PbCo(PO₄)₂ in #109 by ML-r²SCAN+U and HSE06 -> largest longitudinal e 0.6 C/m²
Ca₆Zn₅AgAu₇ in #67 by ML-r²SCAN -> density 8.4 g/cm³
RbNa2AlAgH7 in R3m by ML-HSE -> predicted band gap with spin-orbit coupling 3.3 eV
Ba₁₁Ge₄O₁₈S in #139 by ML-r²SCAN shifted to the HSE06 gap -> refractive index at 589 nm (along c) 1.9
Rb2Y2PaSe6 in C2/m by ML-r²SCAN with spin–orbit coupling -> conduction spin splitting 0 meV
PbMnRhO₆ in #163 by ML-r²SCAN -> mean field temperature 335 K
Lu2WO6 in P321, neutral O vacancy by ML-r²SCAN -> change of the net moment by a vacancy 0.01 μB
GaTaNi₆ in #187 by ML-r²SCAN -> interband ε2 (0.5 eV) 38
Sr₆ScAl(BO₃)₆ in #148 by ML-r²SCAN -> hole Frohlich coupling 13
Si₀.₇₅La₀.₁₃B₀.₁₂O₁.₁₆₃N₀.₄₇₅ glass by ML-r²SCAN+rVV10 (remark: a learned potential made the glass) -> mean bond length 1.83 Å
ZnSnW2S8 in Pmmn by ML-r²SCAN+rVV10 -> volume 23 Å³ per atom
La₇YMgGa₃₂Au₇ in #6 by ML-r²SCAN -> colour CIELAB (L*) 83
La₇Zr₁₀BAu₄ in #129 by ML-r²SCAN -> Debye temperature 220 K
NbIrFe in #15 by ML-r²SCAN -> longitudinal sound speed 5.2 km/s
Ba₂Al₇Sn in #115 by ML-r²SCAN -> interband ε2 (0.5 eV) 34
RaTiSeF₄ in #57, (101) face by ML-r²SCAN -> tensile surface stress averaged over directions 0.3 N/m
Ag2OsBr4F2 in C2/m by ML-r²SCAN+rVV10 -> electron density of states mass 13 m_e
La₆NbO₁₂ in #148 by ML-r²SCAN -> vibrational free energy (200 K) 33 meV/atom
Ba₂TlSbS₆ in #14 by ML-r²SCAN+rVV10 shifted to the HSE06 gap -> refractive index at long wavelengths 2.9
LaYO3 in R-3c, neutral O vacancy, O-rich by ML-r²SCAN -> change of net moment 0.0 μB
Co7Ge in Fm-3m by ML-r²SCAN -> cohesive energy 4.6 eV/atom
Pr₂Ti₃O₉ in #165 by ML-r²SCAN with spin–orbit coupling -> conduction spin splitting coefficient α 0.000 eV Å
Sr₂InAgAs in #123 by ML-r²SCAN -> reflectance (450 nm) 40 %
RbGdCaSe3 in Cmcm by ML-r²SCAN+rVV10 -> vibrational free energy (100 K) 16 meV/atom
RbHg5Br11 in C2/m by ML-r²SCAN with spin–orbit coupling -> valence spin splitting coefficient α 0.000 eV Å
Sm₃Ni₃Bi₄ in #220 by ML-r²SCAN+rVV10 -> elastic constant (C44) 38 GPa
KPuSnS3 in P21/m by ML-r²SCAN+rVV10 -> distance to the next conduction band of its spin 0.0 eV
PaH₂I₂ in #166 by ML-r²SCAN+rVV10 -> cohesive energy 3.7 eV/atom
Sc₄Ni₂C in #227 by ML-r²SCAN -> universal anisotropy index 0.08
RhGa3 in Cmcm by ML-r²SCAN -> interband ε2 (0.75 eV) 34
LaCu3Cr in Cm by ML-r²SCAN -> interband ε2 (0.5 eV) 68
Ge2In2S5 in P1, at 300 K by ML-r²SCAN+rVV10 -> frequency below which heat is carried (50%) 30 cm-1